According to ML-r2SCAN+U, GaPtSbO6 [R3c] has a Debye velocity of 3.99 km/s.
At the ML-r2SCAN level, Y2Pd2Al [C2/c] shows a Debye velocity of 2.48 km/s.
According to ML-r2SCAN, LiYbSb [P-6m2] has a Debye velocity of 2.48 km/s.
At the ML-r2SCAN level, Sc2Pd2Ag [P4/mbm] shows a Debye velocity of 2.29 km/s.
At the ML-r2SCAN level, Ba6Na3In13Au12 [P4mm] shows a Debye velocity of 1.51 km/s.
According to ML-r2SCAN+rVV10, VIn2AsSe3 [Pmmm] has a Debye velocity of 2.39 km/s.
According to ML-r2SCAN, Ca5Y2Mg9Au [Cmmm] has a Debye velocity of 2.85 km/s.
At the ML-r2SCAN level, dibarium trisilicate [C2/m] shows a Debye velocity of 3.12 km/s.
According to ML-r2SCAN, Ba7Rh(SiO3)6 [P-3c1] has a Debye velocity of 3.20 km/s.
According to ML-r2SCAN, La3SbO4Cl4 [Pmm2] has a Debye velocity of 2.69 km/s.
At the ML-r2SCAN level, Dy2NiAuGa4 [I4] shows a Debye velocity of 2.74 km/s.
According to ML-r2SCAN+U, Zr15VO24 [P1] has a Debye velocity of 4.12 km/s.
At the ML-r2SCAN+U level, Sr3Fe2S2O8 [P1] shows a Debye velocity of 3.03 km/s.
According to ML-r2SCAN, In2MoO6 [P4_2/mnm] has a Debye velocity of 3.82 km/s.
At the ML-r2SCAN level, SiTe6Pt3Rh2 [R-3m] shows a Debye velocity of 2.13 km/s.
At the ML-r2SCAN level, Li2ZrGe2O7 [C2/c] shows a Debye velocity of 3.78 km/s.